According to ML-r2SCAN, cubic SrCu$_{5}$ (space group F$\bar{4}$3m, cubic) has an optical dielectric constant (real part, 633 nm) of -7.
At the ML-r2SCAN level, tetragonal La$_{2}$Pd$_{2}$In (space group P4/mbm, tetragonal) shows an optical dielectric constant (real part, 633 nm) of -1.
At the ML-r2SCAN level, La6Mg2As (space group Fm-3m) shows an optical dielectric constant (real part, 633 nm) of -9.
At the ML-r2SCAN level, hexagonal ordered Fe$_{3}$Ge$_{0.5}$Si$_{0.5}$ (space group P$\bar{6}$m2, hexagonal) shows an optical dielectric constant (real part, 633 nm) of -1.
At the ML-r2SCAN level, orthorhombic LaYbSe$_{3}$ (space group Cmcm, orthorhombic) shows an optical dielectric constant (real part, 633 nm) of 6.
At the ML-r2SCAN level, tetragonal La$_{2}$Zn$_{5}$Si$_{3}$ (space group P4mm, tetragonal) shows an optical dielectric constant (real part, 633 nm) of 3.
At the ML-r2SCAN level, Cu2Au7Y2 (space group C2/m) shows an optical dielectric constant (real part, 633 nm) of -8.
At the ML-r2SCAN level, BaNi2 (space group P6/mmm) shows an optical dielectric constant (real part, 633 nm) of 2.